# Learned estimates of DFT results for known or invented materials (not calculations)

formula & space group & system & theory & result \\
\hline
AsIS2 & P1 & - & ML-r2SCAN+rVV10 & net magnetic moment 0.000 μB/atom \\
terbium silver iron sulfide (TbAgFeS3) & P2_1/m & temp. 300 K & ML-r2SCAN+rVV10 & lattice thermal conductivity 0.85 W/(m K) \\
Ag2HgSeI2 & Cmc2_1 & - & ML-r2SCAN+rVV10 shifted to the HSE06 gap & predicted onset above band gap 0.147 eV \\
CaFeTi(AsO4)3 & R3c & - & ML-r2SCAN+U shifted to the HSE06 gap & refractive index at 589 nm (across c) 1.87 \\